AgGaP2O7 in P21/c, #14 / ML-r2SCAN meta-GGA / phonon free energy Fph(200 K): 77.7 meV atom⁻¹